A fitted model's guesses for possibly hypothetical materials.

Pd solute in Ti at 650 K | ML-r2SCAN meta-GGA | free energy of grain boundary segregation: -0.32 eV
Mn solute in Au at 850 K | ML-r2SCAN meta-GGA | free energy of grain boundary segregation: -0.05 eV
B solute in Au at 450 K | ML-r2SCAN meta-GGA | free energy of grain boundary segregation: -0.28 eV
I solute in Al at 700 K | ML-r2SCAN meta-GGA | free energy of grain boundary segregation: -1.77 eV
Ru solute in Al at 900 K | ML-r2SCAN meta-GGA | free energy of grain boundary segregation: -0.47 eV
Fe solute in W at 900 K | ML-r2SCAN meta-GGA | free energy of grain boundary segregation: -0.88 eV
Na solute in Ti at 600 K | ML-r2SCAN meta-GGA | free energy of grain boundary segregation: -0.27 eV
I solute in Rh at 650 K | ML-r2SCAN meta-GGA | free energy of grain boundary segregation: -1.31 eV
Tc solute in Mo at 850 K | ML-r2SCAN meta-GGA | free energy of grain boundary segregation: -0.34 eV
La in Ni at 600 K | ML-r2SCAN meta-GGA | free energy of grain boundary segregation: -2.20 eV
Ir solute in Ru at 550 K | ML-r2SCAN meta-GGA | free energy of grain boundary segregation: -0.16 eV
Pd solute in Rh at 650 K | ML-r2SCAN meta-GGA | free energy of grain boundary segregation: -0.24 eV
B solute in Pd at 500 K | ML-r2SCAN meta-GGA | free energy of grain boundary segregation: -0.37 eV
B solute in Ru at 450 K | ML-r2SCAN meta-GGA | free energy of grain boundary segregation: -1.70 eV
Bi solute in Cu at 450 K | ML-r2SCAN meta-GGA | free energy of grain boundary segregation: -1.05 eV
Ca solute in Ta at 800 K | ML-r2SCAN meta-GGA | free energy of grain boundary segregation: -1.16 eV
Zr solute in Pt at 550 K | ML-r2SCAN meta-GGA | free energy of grain boundary segregation: -0.20 eV
B solute in Ti at 750 K | ML-r2SCAN meta-GGA | free energy of grain boundary segregation: -0.35 eV
Sr solute in Mo at 750 K | ML-r2SCAN meta-GGA | free energy of grain boundary segregation: -2.22 eV
H solute in Cu at 800 K | ML-r2SCAN meta-GGA | free energy of grain boundary segregation: -0.20 eV
Mg solute in Ta at 800 K | ML-r2SCAN meta-GGA | free energy of grain boundary segregation: -0.63 eV
H in Al at 550 K | ML-r2SCAN meta-GGA | free energy of grain boundary segregation: -0.20 eV
I solute in Ni at 700 K | ML-r2SCAN meta-GGA | free energy of grain boundary segregation: -1.31 eV
H in Cu at 500 K | ML-r2SCAN meta-GGA | free energy of grain boundary segregation: -0.22 eV